What's the ML-estimated forbidden gap of KYZnTe3? It's 1.7 electronvolts.
LaGe3Pd shows an ML-estimated Debye temperature θ_D of around 268 kelvin.